Neither calculated nor measured, every value below is a machine-learned model's estimate of what the named method would find. Some random noise has been added.

Based on surrogate HSE06, the E_bind for neutral pair from neutral constituents (energy cost of separating the pair) for an O interstitial defect next to a Cr interstitial defect in zincblende SiGe (ordered mixed crystal) is estimated at 0.5 eV.
Based on surrogate HSE06, the E_b (neutral pair from neutral constituents, positive = bound) for the sulfur-palladium pair (S_{Ge}–Pd_{i}) in diamond-cubic Ge (Fd-3m, #227) is estimated at 1.5 eV.
The entry for a nitrogen–ruthenium defect pair (N_i–Ru_i) in diamond cubic Si (No. 227) records the surrogate HSE06 pairing energy (positive if bound) for neutral pair from neutral constituents as about 1.7 eV.
Evaluating the Eb (positive means attraction) for neutral pair from neutral constituents for the Cl(Si)–Mn(Si) center in silicon with surrogate HSE06 gives 2.1 eV.
With surrogate HSE06, the stepwise interstitial binding energy for the defect in Ge made by adding one Pt atom in an interstitial position to the dopant-decorated vacancy B4V (remark: all defects neutral) is about 3.7 eV.
The surrogate HSE06 result for the association energy (neutral pair from neutral constituents, > 0 is attractive) of the Te_Ge–Ni_i center in diamond-cubic Ge (Fd-3m) is 0.8 eV.
The surrogate HSE06 result for the interstitial detachment energy (cost of moving the added interstitial far from the cluster, all species neutral) of the complex formed when a single C interstitial joins a vacant site bordered by three Te in substitutional positions in Ge is about 0.9 eV.
Applied to the defect in α-germanium made by adding one Cu atom in an interstitial position to a dopant-vacancy complex of composition Mg3V (remark: all defects neutral), surrogate HSE06 gives the interstitial trapping energy as 2.0 eV.
The surrogate HSE06 result for the pair binding energy (neutral pair from neutral constituents, > 0 is attractive) of a defect pair of a Sc substitutional on Si and a Zn substitutional on Si in zinc-blende Si0.5Ge0.5 (alloy with ordered site occupancy) is 0.8 eV.
The surrogate HSE06 neutral-interstitial binding energy for N at an interstitial site trapped by a monovacancy with four Sn substituted in its first shell in diamond cubic silicon is about 2.7 eV.
For the trap binding energy (last interstitial only, all species neutral, positive if trapped) for the vanadium interstitial held at a complex of one vacancy and three As on adjoining lattice sites in silicon, the surrogate HSE06 value is 2.01 eV.
The surrogate HSE06 result for the attachment energy (one extra neutral interstitial joining a neutral cluster, positive if bound) of the Pd_i defect held at a monovacancy with three Be substituted in its first shell in Si (silicon) is 3.0 eV.
